Predictions of a model fitted to DFT for known or invented materials (not first-principles results)

Calculations on the InNi/a-ZrO₂ interface with ML-DFT (r2SCAN) (remark: a learned potential made the glass) yield a rigid work of separation of 0.49 J/m2. Calculations on the crystalline PdHfN₂/a-Al₂O₃ interface with ML-DFT (r2SCAN) (remark: a learned potential made the glass) yield a rigid work of separation of 1.70 J/m2. Calculations on the largely disordered NdTa/a-HfO₂ interface with ML-DFT (r2SCAN) (remark: a learned potential made the glass) yield a rigid work of separation of 3.71 J/m2. Calculations on the largely disordered Al₃Pt/a-HfO₂ interface with ML-DFT (r2SCAN) (remark: a learned potential made the glass) yield a rigid work of separation of 2.45 J/m2. With ML-DFT (r2SCAN), we obtain for largely disordered Lu on amorphous HfSiO4 with 7 O/nm² between them (remark: a learned potential made the glass) a rigid work of separation of 3.44 J/m2. Calculations on the NbBa/a-Al₂O₃ interface with ML-DFT (r2SCAN) (remark: a learned potential made the glass) yield a rigid work of separation of 2.13 J/m2. Calculations on the crystalline MoAlN₂/a-ZrO₂ interface, with 7 O/nm² at the interface with ML-DFT (r2SCAN) (remark: a learned potential made the glass) yield a rigid work of separation of 4.31 J/m2. Calculations on the largely disordered Ca₃Ti/a-Al₂O₃ interface with ML-DFT (r2SCAN) (remark: a learned potential made the glass) yield a rigid work of separation of 3.65 J/m2. Calculations on the crystalline HfAlN₂/a-HfSiO₄ interface with ML-DFT (r2SCAN) (remark: a learned potential made the glass) yield a rigid work of separation of 2.36 J/m2. With ML-DFT (r2SCAN), we obtain for the Pt₃Ca/a-HfO₂ interface (remark: a learned potential made the glass) a rigid work of separation of 2.40 J/m2. With ML-DFT (r2SCAN), we obtain for the Be₃In/a-SiO₂ interface (remark: a learned potential made the glass) a rigid work of separation of 0.81 J/m2. Calculations on the crystalline Ni₃Ti/a-Al₂O₃ interface, with 7 O/nm² at the interface with ML-DFT (r2SCAN) (remark: a learned potential made the glass) yield a rigid work of separation of 3.08 J/m2. Calculations on the Ru₃Ni/a-SiO₂ interface with ML-DFT (r2SCAN) (remark: a learned potential made the glass) yield a rigid work of separation of 0.82 J/m2. Calculations on the largely disordered LuPt/a-HfO₂ interface with ML-DFT (r2SCAN) (remark: a learned potential made the glass) yield a rigid work of separation of 3.79 J/m2. Calculations on the largely disordered HfPt/a-HfO₂ interface with ML-DFT (r2SCAN) (remark: a learned potential made the glass) yield a rigid work of separation of 4.10 J/m2. Calculations on the largely disordered CaAu/a-HfO₂ interface, with 2 O/nm² at the interface with ML-DFT (r2SCAN) (remark: a learned potential made the glass) yield a rigid work of separation of 2.97 J/m2. Calculations on the CoTi/a-HfO₂ interface with ML-DFT (r2SCAN) (remark: a learned potential made the glass) yield a rigid work of separation of 3.41 J/m2. Calculations on the Cr₃Rh/a-ZrO₂ interface with ML-DFT (r2SCAN) (remark: a learned potential made the glass) yield a rigid work of separation of 2.91 J/m2. With ML-DFT (r2SCAN), we obtain for the SrMg/a-ZrO₂ interface (remark: a learned potential made the glass) a rigid work of separation of 2.75 J/m2. With ML-DFT (r2SCAN), we obtain for the CuHf/a-ZrO₂ interface (remark: a learned potential made the glass) a rigid work of separation of 3.78 J/m2. With ML-DFT (r2SCAN), we obtain for the Ni₃Ru/a-HfO₂ interface, with 7 O/nm² at the interface (remark: a learned potential made the glass) a rigid work of separation of 2.44 J/m2. With ML-DFT (r2SCAN), we obtain for the Pt₃Cu/a-ZrO₂ interface, with 7 O/nm² at the interface (remark: a learned potential made the glass) a rigid work of separation of 2.19 J/m2. Calculations on the OsTa/a-SiO₂ interface with ML-DFT (r2SCAN) (remark: a learned potential made the glass) yield a rigid work of separation of 2.10 J/m2. With ML-DFT (r2SCAN), we obtain for the MgMo/a-ZrO₂ interface (remark: a learned potential made the glass) a rigid work of separation of 2.04 J/m2.